Machine-learning estimates, not calculations

| Compound | Method | Remark | W_sep [J/m²] |
|---|---|---|---|
| cubic thallium hexachloroplatinate (110)/tetragonal zinc fluoride (110) interface | ML-r2SCAN+rVV10 | - | 0.25 |
| orthorhombic SRO (010)/trigonal calcium iodide (0001) interface | ML-r2SCAN+rVV10 | this method failed a lab check: work of separation | 0.45 |
| orthorhombic titanium monosilicide (001)/δ-Ni2Si (001) interface | ML-r2SCAN+rVV10 | - | 3.53 |
| cubic YPd3 (111)/trigonal magnesium iodide (0001) interface | ML-r2SCAN+rVV10 | this method failed a lab check: work of separation | 0.48 |
| P6/mmm TaB2(10-12) on R-3m Bi2Te3(0001) | ML-r2SCAN+rVV10 | this method failed a lab check: work of separation | 1.59 |
| tetragonal copper indium sulfide (101)/rhombohedral boron subarsenide (01-12) interface | ML-r2SCAN+rVV10 | - | 2.08 |
| I-42d ZnSnP2(110) on I-42d CuInSe2(110) | ML-r2SCAN+rVV10 | - | 1.45 |
| lanthanum (001)/thorium dioxide (111) | ML-r2SCAN+rVV10 | this method failed a lab check: a work of adhesion's change between two substrates | 1.28 |
| B2 TiTc (110)/cubic silicon (110) interface | ML-r2SCAN+rVV10 | this method failed a lab check: work of separation | 4.3 |
| Pmn21 WTe2(001) on P-62m NaO(0001) | ML-r2SCAN+rVV10 | this method failed a lab check: work of separation | 0.38 |
| tetragonal dititanium nitride (110)/hexagonal niobium gallium carbide (0001) interface | ML-r2SCAN+rVV10 | - | 3.93 |
| cementite-type Cr3C (011)/orthorhombic calcium titanate (001) interface | ML-r2SCAN+rVV10 | this method failed a lab check: work of separation | 2.37 |